According to ML-DFT-HSE06, the (01-11) face of AlAs (aluminum arsenide) in No. 147 (from the bulk band edges) has a valence band maximum below the vacuum level of 5.6 eV.
According to ML-DFT-HSE06, the (001) surface of CaBeF4 in P21/c (from the bulk band edges) has a valence band maximum below the vacuum level of 10.6 eV.
According to ML-DFT-HSE06, the (111) face of cubic K2GeF6 (from the bulk band edges) has a valence band maximum below the vacuum level of 9.8 eV.
According to ML-r²SCAN+rVV10, the (010) face of Ag4Se3 (silver selenide) in No. 58 (from the bulk band edges) has a valence band maximum below the vacuum level of 5.5 eV.
At the ML-DFT-r2SCAN level, the (010) face of SrTa2S4 (strontium tantalum sulfide) in No. 44 (from the bulk band edges) shows a valence band maximum below the vacuum level of 2.3 eV.
According to ML-DFT-HSE06, the (011) face of RaO4 in No. 14 (from the bulk band edges) has a valence band maximum below the vacuum level of 5.8 eV.
According to ML-r²SCAN+rVV10, the (11-20) face of AlCdSbS in No. 160 (from the bulk band edges) has a valence band maximum below the vacuum level of 5.1 eV.
According to ML-DFT-r2SCAN, the (102) face of SrWO4 (strontium tungsten oxide) in No. 131 (from the bulk band edges) has a valence band maximum below the vacuum level of 7.5 eV.
At the ML-DFT-HSE06 level, the (0001) face of BaSr2CuF8 (barium strontium copper fluoride) in No. 148 (from the bulk band edges) shows a valence band maximum below the vacuum level of 7.9 eV.
At the ML-DFT-HSE06 level, the (100) face of BiCuSrOSe2 in No. 11 (from the bulk band edges) shows a valence band maximum below the vacuum level of 5.0 eV.
At the ML-DFT-HSE06 level, the (11-1) face of RuS4 (ruthenium sulfide) in No. 15 (from the bulk band edges) shows a valence band maximum below the vacuum level of 5.6 eV.
At the ML-DFT-r2SCAN level, the (100) face of MgSn2O5 (magnesium tin oxide) in No. 63 (from the bulk band edges) shows a valence band maximum below the vacuum level of 6.9 eV.
At the ML-r²SCAN+rVV10 level, the (001) face of Ca2S3 (calcium sulfide) in No. 62 (from the bulk band edges) shows a valence band maximum below the vacuum level of 4.6 eV.
At the ML-DFT-HSE06 level, the (10-14) face of BiBaBSe4 in No. 166 (from the bulk band edges) shows a valence band maximum below the vacuum level of 5.3 eV.
At the ML-r²SCAN+U level, the (001) face of RbTaBr3·2H2O in No. 2 (from the bulk band edges) shows a valence band maximum below the vacuum level of 4.3 eV.
At the ML-r²SCAN+rVV10 level, the (331) surface of Rb2PtBr6 in Fm-3m (from the bulk band edges) shows a valence band maximum below the vacuum level of 6.7 eV.